Estimates for ideal, clean interfaces

ML-r2SCAN+rVV10 predicts that I4/mmm Gd2BiO2(101) on Cmcm ScSi(010) has a work of separation of 1.63 J/m².
ML-r2SCAN+rVV10 gives P-421m BaSe3(001) on Fm-3m ScN(100) a work of separation of 0.52 J/m².
ML-r2SCAN+rVV10 predicts that lithium bromide (100) deposited on aluminum niobate (20$\bar{1}$) has a work of separation of 0.48 J/m².
ML-r2SCAN+rVV10 predicts that lanthanum copper oxysulfide (102) deposited on germanium selenide (100) has a work of separation of 0.69 J/m².